Machine-learning estimates, not calculations

- Si (silicon), chromium in an interstitial position paired with substitutional magnesium (Cr_{i}–Mg_{Si}): ML-estimated HSE06 (remark: shallow levels aren't counted) donor level (+1/0) above Ev 0.42 eV
- ordered Hf0.5Zr0.5O2 [Pc], substitutional strontium impurity at the hafnium site paired with a substitutional silver impurity at the zirconium site (SrHf–AgZr), alloy in an ordered configuration: ML-predicted HSE06 (remark: shallow levels aren't counted) acceptor level (0/-1) above Ev 0.86 eV
- 4H-silicon carbide [P6_3mc], substitutional phosphorus impurity at the carbon site paired with a substitutional magnesium impurity at the carbon site (PC–MgC): ML-predicted HSE06 (remark: shallow levels aren't counted) donor level (+1/0) above Ev 1.24 eV
- ferroelectric orthorhombic hafnium dioxide, substitutional silicon impurity at the hafnium site paired with a substitutional boron impurity at the hafnium site (SiHf–BHf): estimated HSE06 (remark: shallow levels aren't counted) double donor level (+2/+1) above Ev 0.72 eV
- 2H-MoS2 [P63/mmc], Ti on Mo's site next to Ti on Mo's site: surrogate HSE06 (remark: shallow levels aren't counted) triple acceptor level (-2/-3) above Ev 1.26 eV
- quartz-type germanium oxide, beryllium in an interstitial position paired with a substitutional gallium impurity at the germanium site (Be_{i}–Ga_{Ge}): ML-predicted HSE06 (remark: shallow levels aren't counted) transition level (+1/-1) above Ev 5.27 eV
- theta-aluminium oxide [C2/m], substitutional silicon impurity at the aluminum site paired with a substitutional beryllium impurity at the aluminum site (SiAl–BeAl): ML-estimated HSE06 (remark: shallow levels aren't counted) donor level (+1/0) above Ev 0.54 eV
- GaN (gallium(III) nitride), gallium self-interstitial paired with the gallium self-interstitial (Ga_{i}–Ga_{i}): ML-predicted HSE06 (remark: shallow levels aren't counted) double donor level (+2/+1) above Ev 2.78 eV
- beta-gallia, substitutional titanium impurity at the gallium site paired with a substitutional boron impurity at the gallium site (TiGa–BGa): ML-HSE06 (remark: shallow levels aren't counted) donor level (+1/0) above Ev 3.54 eV
- InGaZnO4 (IGZO) [P2/m], substitutional titanium impurity at the indium site paired with a substitutional sulfur impurity at the oxygen site (TiIn–SO), alloy in an ordered configuration: ML-estimated HSE06 (remark: shallow levels aren't counted) transition level (+5/+3) above Ev 0.37 eV
- rutile stannic oxide [P4_2/mnm], substitutional lithium impurity at the tin site paired with a substitutional indium impurity at the tin site (LiSn–InSn): estimated HSE06 (remark: shallow levels aren't counted) triple acceptor level (-2/-3) above Ev 1.9 eV
- zircon-type hafnium orthosilicate, substitutional nickel impurity at the silicon site paired with a substitutional germanium impurity at the silicon site (NiSi–GeSi): ML-predicted HSE06 (remark: shallow levels aren't counted) transition level (-2/-4) above Ev 6.34 eV